Estimates, from a fitted model

# ML-estimated thermal conductivity [W/(m K)]; ML-estimated highest Raman-active frequency [THz]; ML-estimated average atomic volume [Å³]
AlCaPO<sub>5</sub> 4.16, 33.8, 10.86
Yb0.01Sc0.99BO3 21.8, 38.3, 10.02
Hf<sub>0.9</sub>Ti<sub>0.1</sub>N<sub>1.2</sub> 6.1, 21.9, 11.33
HgRb<sub>2</sub>S<sub>2</sub> 0.87, 10.0, 33.6
potassium thiogallate (KGaS<sub>2</sub>) 2.77, 11.8, 24.9
Zn<sub>2</sub>NaAsF<sub>10</sub> 1.62, 21.2, 12.49
Ag<sub>2</sub>ZrLi<sub>6</sub>BaSe<sub>7</sub> 0.73, 10.9, 21.4
CdLi<sub>2</sub>Cl<sub>4</sub> 1.26, 9.53, 21.6
CuSeBiF2 0.78, 10.5, 17.09
BaPt(PO4)2 3.36, 33.3, 13.54
Sc2Se3 2.88, 8.52, 23.9
Ca<sub>4</sub>I<sub>6</sub>O 0.79, 10.6, 33.8
Na3AlAs2 (P21/c) 1.59, 11.2, 24.2